A fitted model's guesses for materials that may not exist (not first-principles results)

an ML model of the study of a defect (r²SCAN, against HSE06's band edges, with one trapped carrier's self-interaction removed) run on PaSbO5 [C2/c, monoclinic], interstitial hydrogen (H_i) (remark: further charges may be stable) finished: defect formation energy (DFE) with E_F at the center of the band gap, under defect-favoring growth conditions = 0.07 eV
an ML model of the study of a defect (r²SCAN, against HSE06's band edges) run on NiSi64 [R-3m, rhombohedral], interstitial zinc (Zn_i) (remark: further charges may be stable) finished: defect formation energy (DFE) with E_F at the center of the band gap, under defect-favoring growth conditions = 2.35 eV
ML-r²SCAN+rVV10 with HSE06 band edges run on AuVO3·F2O [Pnma, orthorhombic], barium substitutional on gold (Ba_Au), in the growth that favours it most (remark: further charges may be stable) finished: defect formation energy with E_F halfway between the VBM and CBM = 4.27 eV
ML-r²SCAN with HSE06 band edges run on ZnAlAsS [Pmn21, orthorhombic], gold substitutional on zinc (Au_Zn), in the growth that favours it most (remark: further charges may be stable) finished: defect formation energy with E_F halfway between the VBM and CBM = 0.83 eV
an ML model of the study of a defect (r²SCAN, against HSE06's band edges, with one trapped carrier's self-interaction removed) run on Ca5Ge3O11 [P-1, triclinic], rubidium substitutional on calcium (Rb_Ca) (remark: further charges may be stable) finished: defect formation energy (DFE) with E_F at the center of the band gap, under defect-favoring growth conditions = 0.89 eV
ML-r²SCAN+rVV10 with HSE06 band edges run on AlPS4 [P-42c, tetragonal], magnesium substitutional on aluminum (Mg_Al), in the growth that favours it most (remark: further charges may be stable) finished: defect formation energy with E_F halfway between the VBM and CBM = 0.67 eV
ML-r²SCAN with HSE06 band edges run on Bi2O2Te [Pnnm], Te vacancy, in the growth that favours it most (remark: further charges may be stable) finished: defect formation energy with E_F halfway between the VBM and CBM = 0.19 eV
an ML model of the study of a defect (r²SCAN, against HSE06's band edges, with one trapped carrier's self-interaction removed) run on Li2TaNbO6 [R3, rhombohedral], nickel substitutional on niobium (Ni_Nb) (remark: further charges may be stable) finished: defect formation energy (DFE) with E_F at the center of the band gap, under defect-favoring growth conditions = 1.27 eV